amorphous silicon lanthanum oxynitride (La/(Si+La) = 0.45, N/(N+O) = 0.27) by ML-r2SCAN (remark: a learned potential made the glass) -> formation energy -2.78 eV per atom
LaS(100)/InSb(111)B, lattice match 2 by ML-r2SCAN+rVV10 with HSE06 band edges (remark: this method failed a lab check) -> electron Schottky barrier -0.20 eV
CoSi$_2$(111) with a W(110) overlayer by ML-r2SCAN+rVV10 (remark: this method failed a lab check) -> W$_{sep}$ 4.57 J m-2
AmBi$_3$F$_{16}$Tl$_4$ [P-1], (01-1) face, from the bulk band edges by ML-r2SCAN -> valence band maximum below the vacuum level 4.91 eV
H$_2$Ni$_5$O$_6$ [P-3m1] by ML-r2SCAN+rVV10 -> electron band mass 0.66 m₀
Au$_4$Ge$_6$Y [I-42m] by ML-r2SCAN -> heat of formation -0.12 eV per atom
InP$_{0.0625}$Sb$_{0.9375}$/MgTe heterostructure, pseudomorphic on MgTe(001) by ML-HSE06 + SOC (remark: this method failed a lab check) -> valence band offset (InP$_{0.0625}$Sb$_{0.9375}$ relative to MgTe) 1.48 eV
3C-SiC(110)/V interface by ML-r2SCAN -> interfacial energy σ 1.03 J m-2
Pr3TbO6 [R-3], (11-20) surface by an ML model of the study of adsorption in HSE06+D4 (starting from r2SCAN's structures) -> ΔE$_{ads}$(H$_2$O) at the HSE06-D4 level -1.15 eV
1L SnS/VSe$_2$ interface by ML-r2SCAN+rVV10 -> unrelaxed W$_{sep}$ 0.37 J m-2
C$_8$H$_{14}$O$_5$ [P2$_1$] by ML-r2SCAN -> electron band mass 5.9 m₀
1L SnS$_2$/W(110) interface by ML-r2SCAN+rVV10 with HSE06 band edges (remark: this method failed a lab check) -> electron Schottky barrier 0.97 eV
AlCuInRu [F-43m] by ML-r2SCAN -> estimated E$_g$ 0.00 eV
Zn0.6875Cd0.3125Se/Al0.875Ga0.125As on InP(110) by ML-HSE06 + SOC (remark: this method failed a lab check) -> conduction band offset (Al$_{0.875}$Ga$_{0.125}$As relative to Zn$_{0.6875}$Cd$_{0.3125}$Se) 0.60 eV
Ag$_2$GeMgO$_4$ [I-4], substitutional lithium on the magnesium site (Li$_\text{Mg}$) by ML-r2SCAN with HSE06 band edges (remark: further charges may be stable) -> (0/-) level relative to the valence band maximum 1.07 eV
NiO$_4$Ta [I4$_1$md], T = 300 K by ML-r2SCAN+U -> k$_L$ (no isotope scattering) 8.5 W/mK
CsTe$_3$YZn [Cmcm], tellurium self-interstitial (Te$_\text{i}$), growth conditions giving the lowest defect formation energy by ML-r2SCAN with HSE06 band edges (remark: further charges may be stable) -> formation energy (E$_F$ = E$_g$/2) 1.51 eV
Fe$_3$Sc [P6$_3$/mmc] by ML-r2SCAN -> electron-phonon resistivity at 300 K 33.9 micro-ohm cm
O$_5$S$_2$Sm$_2$Ti$_2$ [I4/mmm] by ML-r2SCAN -> elastic shear modulus 67 GPa
Th3P4-type Sb$_4$Th$_3$, T = 300 K by ML-r2SCAN -> k$_L$ (no isotope scattering) 2.93 W/mK
CdS(10-10)/Fe$_3$Si interface by ML-r2SCAN with HSE06 band edges (remark: this method failed a lab check) -> electron Schottky barrier 0.17 eV
V4Fe5B [P4/mmm] by ML-r2SCAN -> incompressibility 138 GPa
amorphous Sb16Se36Te48 by ML-r2SCAN+D3 (remark: a learned potential made the glass) -> formation energy 0.02 eV per atom
TiCoSb(110)/Ag$_2$ZnSnS$_4$(001) stack by ML-r2SCAN+rVV10 with HSE06 band edges -> valence band offset (TiCoSb relative to Ag$_2$ZnSnS$_4$) 0.36 eV